Surrogate-model predictions

Q: What does ML-HSE06 give for a nearest-neighbor pair of a N atom at an interstitial site and a Cl atom occupying a S site in 2H-MoS2 (space group P63/mmc)?
A: The binding energy (positive if they attract) (Fermi level at the valence band's top) is -0.24 eV.

Task: estimate the ML-HSE06 result for Cd on Hf's site next to S on O's site in monoclinic HfO2 (space group P21/c) (remark: shallow levels aren't counted).
Answer: 0/-2 ionization level above the VBM 2.59 eV

Task: estimate the ML-predicted hybrid DFT (HSE06) result for a F interstitial defect adjacent to a vanadium interstitial defect in theta-alumina.
Answer: binding energy (isolated defects minus complex) for Fermi energy at mid-gap 1.53 eV

Task: estimate the ML-estimated HSE06 result for a complex of N occupying one O site and W on the Ga sublattice at nearest-neighbour separation in β-Ga2O3 (space group C2/m).
Answer: stabilization energy of the pair in N_O(+1) + W_Ga(+3) → N_O–W_Ga(+4) -0.8 eV